According to ML-r2SCAN+rVV10, MgBeSn2Sb4 (space group #82) has a hole mass of 0.290 m_e.

At the ML-DD-RSH-CAM with spin-orbit coupling level, ordered Cs0.375K1.5Rb0.125O (space group #164) shows an estimated band gap of 4.46 eV.

At the ML model of a dielectric-dependent hybrid + SOC level, the β-AlxIn1−xGaO3 (x = 0.5)/β-Ga2O3 heterojunction, coherently strained to (001)-oriented β-Al1.25Ga0.75O3 (remark: this method failed a lab check) shows a hole barrier from the first layer into the second of 0.32 eV.

At the ML-r2SCAN+rVV10 on a learned potential's paths level, fluorine diffusing interstitially in RbThTe2F (space group #11) (ion charge: -1, path: the easiest) shows a migration barrier of 0.55 eV.